Rough figures, taken from calculations and perturbed at random

At the approximate HSE06 level, Lu at a site normally held by Hf and Lu at a site normally held by Hf on neighbouring sites in m-HfO2 (remark: the host may rearrange around Lu_Hf–Lu_Hf(0)) shows a neutral binding energy of 1.31 eV. At the approximate HSE06 level, a nearest-neighbor pair of a V_C vacancy and substitutional F on the C sublattice in 4H-SiC shows a binding energy (positive if they attract) (between neutral defects) of 2.04 eV. According to approximate HSE06, the nearest-neighbour pair of an empty Ga lattice site and the F-on-N substitution in wurtzite GaN has a E_B (neutral) of 5.72 eV. According to approximate HSE06, the nearest-neighbour configuration of W substituting for Hf and F on the O sublattice in Hf0.5Zr0.5O2 in hafnia's polar orthorhombic form, with Hf and Zr in alternate (001) planes (remark: some electrons of F_O–W_Hf(-5) may be the host's own; F_O–W_Hf(-5) may not be converged; some electrons of W_Hf(-6) may be the host's own; W_Hf(-6) may not be converged; the host may rearrange around W_Hf(-6)) has a binding energy (Fermi level at the conduction band's bottom) of 0.68 eV. According to approximate HSE06, As at a Si site next to Hf at a Si site in quartz (SiO2) in P3221 (remark: As_Si–Hf_Si(-1) has rearranged away from the named sites; the host may rearrange around As_Si–Hf_Si(-1)) has a binding energy (attraction positive) for As_Si(-1) + Hf_Si(0) → As_Si–Hf_Si(-1) of 1.15 eV. According to approximate HSE06, substitutional Sn on the Si site directly beside the C_i defect in diamond cubic Si in Fd-3m has a fixed-charge binding energy (q = +1) of 0.36 eV. At the approximate HSE06 level, a single Ga atom replacing Al next to one C atom in place of a host O atom in sapphire (Al2O3) (remark: some electrons of Ga_Al(-2) may be the host's own) shows a binding energy at E_F = the conduction band's bottom of -0.23 eV. According to approximate HSE06, the 1NN complex of H at an interstitial site with Ga occupying one In site in bixbyite In2O3 has a binding energy (Fermi level at mid-gap) of 0.25 eV. According to approximate HSE06, Be on the Ga site paired with the Ga vacancy in β-Ga2O3 (remark: Be_Ga–v_Ga(0) can rearrange into a lower defect; Be_Ga–v_Ga can rearrange into a lower defect; v_Ga(+1) can rearrange into a lower defect; the host may rearrange around v_Ga(+1); v_Ga can rearrange into a lower defect) has a binding energy associated with Be_Ga(-1) + v_Ga(+1) → Be_Ga–v_Ga(0) of 0.62 eV.